LaNi4Si2 (Pnnm); ML-r²SCAN; estimated Eg: 0.00 eV
RhFe₂Nd (Pmma); ML-r²SCAN; B0: 113 GPa
LaNaP₄O₁₂ (P2₁/c); ML-r²SCAN; formation energy from the elements: -2.68 eV atom⁻¹
non-crystalline Zn–Ga–Zr–O (22.6 at.% Zn, 15.7 at.% Ga, 5.2 at.% Zr and 56.5 at.% O); ML-r²SCAN+rVV10 (remark: a learned potential made the glass); formation energy per atom: -2.04 eV atom⁻¹
InAsS₃ (Pnma); ML-r²SCAN+rVV10; mh*: 1.40 mₑ
Ni₃Hf₅ (P6₁22), (0001) slab; ML-r²SCAN; surface energy γ: 2.02 J m⁻²
junction between GaAs₁₋ₓSbₓ (x = 0.5) and GaSb on a (001) InAs₀.₉₃₇₅P₀.₀₆₂₅ substrate; ML-HSE06 + spin-orbit coupling (remark: this method failed a lab check); conduction band offset Ec(second layer) − Ec(first layer): 0.45 eV
non-crystalline Al–Sr–Si–O (20.4 at.% Al, 9.6 at.% Sr, 10 at.% Si and 60.1 at.% O); ML-r²SCAN (remark: a learned potential made the glass); formation energy per atom: -3.16 eV atom⁻¹
YbOCl (P4/nmm); ML-r²SCAN+rVV10; mh*: 2.96 mₑ
Zn₁₆Cu₇Ba₆ (Pm), v_Cu[0] center, Cu-rich limit; ML-r²SCAN; E_form: 0.40 eV
non-crystalline SiAsS (atomic ratio Si:As:S = 22:36:42); an ML model of a learned potential; density: 2.60 g/cm^3
CsGe₂SnBr₈ (P1); ML-r²SCAN+U+rVV10; formation energy from the elements: -0.88 eV atom⁻¹